Surrogate-model predictions for materials that may not exist (not calculations):

compound	symmetry	method	plasma frequency ωp [eV]
La2ZnSb4	#119	ML-DFT-r2SCAN	4.15